Task: estimate the ML-r²SCAN+rVV10 result for hexagonal CdSe (11-20) deposited on cubic Pd (111) (remark: this method failed a lab check).
Answer: separation work 1.80 J/m^2

Q: What does ML-r²SCAN+D3 give for amorphous Ge20Si6Se74 (remark: a learned potential made the glass)?
A: The formation energy E_f is -0.17 eV atom⁻¹.

Q: What does ML-r²SCAN give for the (010) facet of triclinic N1 O14 Sr3 Ta5 in P-1?
A: The ionization potential (IP) is 5.63 eV.

Q: What does ML-r²SCAN give for a neutral Hf monovacancy (V_Hf) in orthorhombic Ga6 Hf1 Sc5 in Immm (in the hafnium-rich limit)?
A: The ΔEf is 1.14 eV.

Q: What does ML-r²SCAN give for monoclinic Al10 Re1 Ru12 W1 in P2_1/m?
A: The bulk modulus K is 240 GPa.

Q: What does ML-r²SCAN+rVV10 with HSE06 band edges give for the NiSi2 (111)–PtS2 monolayer interface (remark: this method failed a lab check)?
A: The n-type barrier height is 0.93 eV.

Q: What does ML-r²SCAN+rVV10 give for rhombohedral Ca1 La2 O6 Sn1 in R3 (temperature: 300)?
A: The average lattice thermal conductivity κL at room temperature without isotope scattering (Boltzmann transport equation, r2SCAN) is 4.1 W/(m·K).

Task: estimate the ML-HSE06 with spin–orbit coupling result for the junction between AlP0.5625As0.4375 and Al0.5Ga0.5As0.8125P0.1875 on a (001) GaAs substrate (remark: this method failed a lab check).
Answer: band offset CBM(Al0.5Ga0.5As0.8125P0.1875) − CBM(AlAs0.4375P0.5625) 0.43 eV

Task: estimate the ML-r²SCAN+rVV10 with HSE06 band edges result for In2O3 (01−12) (corundum structure) covered by CoAl (110).
Answer: n-type barrier height -0.44 eV

Q: What does ML-r²SCAN give for Tl2UPdO6 in Fm-3m?
A: The effective mass of holes is 1.10 m_e.

Q: What does ML-r²SCAN+rVV10 with HSE06 band edges give for cubic BeTe (100) contacted by cubic Cu (100) (remark: this method failed a lab check)?
A: The n-type barrier height is 1.76 eV.

Task: estimate the ML-r²SCAN with HSE06's shift result for amorphous P96Ca4 oxide (remark: a learned potential made the glass; this method failed a lab check).
Answer: estimated Tauc gap 7.24 eV

Task: estimate the ML-r²SCAN result for the (102) facet of orthorhombic Ge1 Nb1 Ti1 in Pnma.
Answer: γ_surf 2.28 J/m^2

Q: What does ML-r²SCAN give for a neutral O monovacancy (V_O) in monoclinic Er1 K1 O8 S2 in P2_1/c (in the oxygen-rich limit)?
A: The ΔEf is 2.88 eV.

Q: What does an ML model of a dielectric-dependent hybrid with spin–orbit coupling give for the junction between β-Ga1.5In0.5O3 and β-AlGa0.5In0.5O3 on a (001) β-Ga2O3 substrate (remark: this method failed a lab check)?
A: The band offset CBM(β-AlIn0.5Ga0.5O3) − CBM(β-In0.5Ga1.5O3) is 0.46 eV.

Task: estimate the ML-r²SCAN with HSE06 band edges result for the interface between Ta5Si3 and GaN (000-1) (remark: this method failed a lab check).
Answer: n-type barrier height 0.51 eV

Q: What does ML-r²SCAN give for the (110) facet of tetragonal Ag1 In1 O4 Sn1 in P4_122?
A: The ionization potential (IP) is 5.69 eV.

Q: What does ML-HSE06 with spin–orbit coupling give for the junction between Ga0.625Al0.375Sb and InAs on a (110) CdS0.1875Se0.8125 substrate (remark: this method failed a lab check)?
A: The band offset CBM(InAs) − CBM(Al0.375Ga0.625Sb) is -1.21 eV.

Task: estimate the ML-r²SCAN+rVV10 result for the (041) facet of orthorhombic Bi1 Pd1 in Cmcm.
Answer: γ_surf 0.85 J/m^2

Q: What does ML-r²SCAN give for TiPt8 on AlGaN2(000-1)?
A: The γ_int is 1.05 J/m^2.

Task: estimate the ML-r²SCAN+rVV10 result for monoclinic Ir1 O6 Pb1 in C2.
Answer: electron band mass 2.9 m_e

Task: estimate the ML-HSE06 result for cubic Fr2 I6 K1 Y1 in Fm-3m.
Answer: estimated electronic band gap 4.36 eV

Task: estimate the ML-r²SCAN and r²SCAN+rVV10 result for hexagonal As4 Ba1 In4 Pb2 S5 in P6_3/m.
Answer: ε(0) 19.2

Task: estimate the ML-r²SCAN+rVV10 with HSE06 band edges result for tetragonal CuInTe2 (110) grown on orthorhombic InGaN2 (100) [wurtzite (11-20)].
Answer: band offset VBM(CuInTe2) − VBM(InGaN2) 1.08 eV

Task: estimate the ML-r²SCAN+rVV10 result for the (110) surface of CeTi2O6 in C2/c.
Answer: ionization potential (IP) 7.54 eV

Task: estimate the ML-r²SCAN+rVV10 with HSE06 band edges result for tetragonal LaOCl (001) grown on cubic GeTe (110).
Answer: band offset VBM(LaOCl) − VBM(GeTe) -3.43 eV

Task: estimate the ML-r²SCAN+rVV10 result for bilayer LuBr(OH)2 (space group 62) (remark: this method failed a lab check).
Answer: interfacial work of separation 0.747 J/m^2

Task: estimate the ML-r²SCAN with HSE06's shift result for Hf-Ta-Al-O glass (cation ratio Hf:Ta:Al = 74:18:8) (remark: a learned potential made the glass; this method failed a lab check).
Answer: estimated Tauc gap 5.03 eV

Q: What does ML-r²SCAN give for hexagonal Ge1 Rh21 Ru7 Y3 in P6_3/mcm?
A: The estimated electronic band gap is 0.00 eV.

Q: What does ML-r²SCAN give for amorphous La43S37Al20 oxynitride with 37% N (remark: a learned potential made the glass)?
A: The estimated E_gap (incl. tail states) is 2.90 eV.

Task: estimate the ML-r²SCAN+rVV10 result for the (103) surface of BaCu4Si2 in P42/mnm.
Answer: electron work function 3.29 eV

Task: estimate the ML-r²SCAN+rVV10 result for S-terminated Ti2SC (0001) (211 MAX structure) covered by Na (110) (remark: this method failed a lab check).
Answer: ideal work of separation (W_sep) 1.63 J/m^2